Machine-learning estimates, not calculations

We ran ML-estimated r2SCAN+rVV10 on cubic HfRu(110) deposited on cubic ZnAl2O4(110) (remark: this method failed a lab check: work of separation) and found that its W_sep is 2.34 J m⁻². When P42/mnm CoF2(100) on P-3m1 Tm2O2S(0001) is calculated with ML-estimated r2SCAN+rVV10, the W_sep is 1.01 J m⁻². We ran ML-estimated r2SCAN+rVV10 on trigonal Ti6O(0001) deposited on orthorhombic HfSi2(010) and found that its W_sep is 5.23 J m⁻². When C15 NdMg2(111) deposited on hexagonal GaN(10-10) is calculated with ML-estimated r2SCAN+rVV10 (remark: this method failed a lab check: work of separation), the W_sep is 2.71 J m⁻². We ran ML-estimated r2SCAN+rVV10 on monoclinic MgV2O6(001) deposited on c-BN(110) and found that its W_sep is 1.78 J m⁻². We ran ML-estimated r2SCAN+rVV10 on cubic SnF3(100) deposited on cubic TiNiSn(110) and found that its W_sep is 0.94 J m⁻². When rhombohedral TlBiS2(10-11) deposited on rhombohedral Ca2PI(0001) is calculated with ML-estimated r2SCAN+rVV10, the W_sep is 0.32 J m⁻². We ran ML-estimated r2SCAN+rVV10 on tetragonal ZrH2(101) deposited on hexagonal LaCu2(0001) and found that its W_sep is 2.23 J m⁻². We ran ML-estimated r2SCAN+rVV10 on rhombohedral PdCoO2(0001) deposited on chalcopyrite ZnSnSb2(110) (remark: this method failed a lab check: work of separation) and found that its W_sep is 3.01 J m⁻². We ran ML-estimated r2SCAN+rVV10 on hexagonal Ho(10-11) deposited on MoSi2-type TaNi2(112) and found that its W_sep is 3.97 J m⁻². When tetragonal Sr2Nb5O9(001) deposited on B2 TbMg(110) is calculated with ML-estimated r2SCAN+rVV10, the W_sep is 1.95 J m⁻². When monoclinic ZrSe3(001) deposited on rock-salt NaI(110) is calculated with ML-estimated r2SCAN+rVV10, the W_sep is 0.24 J m⁻². We ran ML-estimated r2SCAN+rVV10 on α-Ga(001) deposited on cubic Nb3Sn(111) and found that its W_sep is 3.75 J m⁻². We ran ML-estimated r2SCAN+rVV10 on fcc Pt(111) deposited on B2 HoMg(100) and found that its W_sep is 4.75 J m⁻². When R-3m Bi2Te2Se(0001) on I4/mmm Dy2O2Te(101) is calculated with ML-estimated r2SCAN+rVV10, the W_sep is 0.39 J m⁻². We ran ML-estimated r2SCAN+rVV10 on cubic YPo(100) deposited on tetragonal Zr3GeO8(001) (remark: this method failed a lab check: work of separation) and found that its W_sep is 2.18 J m⁻². We ran ML-estimated r2SCAN+rVV10 on the Cr(110)/PdSi(111) (MnP type) interface (remark: this method has passed no lab check, and failed one on pairs that react) and found that its W_sep is 3.55 J m⁻². We ran ML-estimated r2SCAN+rVV10 on rhombohedral Pt2Te3(0001) deposited on cubic K2PdCl6(100) (remark: this method failed a lab check: work of separation) and found that its W_sep is 0.18 J m⁻². We ran ML-estimated r2SCAN+rVV10 on R-3m Ti5Al2C3(0001) on Fm-3m Li2S(110) (remark: this method failed a lab check: work of separation) and found that its W_sep is 1.54 J m⁻². We ran ML-estimated r2SCAN+rVV10 on Fm-3m YH2(110) on I4/mmm WSi2(001) and found that its W_sep is 2.17 J m⁻². When orthorhombic YCuS2(100) deposited on cubic RbAu(100) is calculated with ML-estimated r2SCAN+rVV10, the W_sep is 0.95 J m⁻². We ran ML-estimated r2SCAN+rVV10 on CsCl-type PrHg(110) deposited on cubic LaAlO3(110) (remark: this method failed a lab check: work of separation) and found that its W_sep is 1.75 J m⁻². We ran ML-estimated r2SCAN+rVV10 on P42/mnm RuIn3(001) on I-42m Cu2CdSiTe4(110) and found that its W_sep is 1.22 J m⁻². When cubic ZrRu(110) deposited on fcc Ni(100) is calculated with ML-estimated r2SCAN+rVV10, the W_sep is 4.49 J m⁻².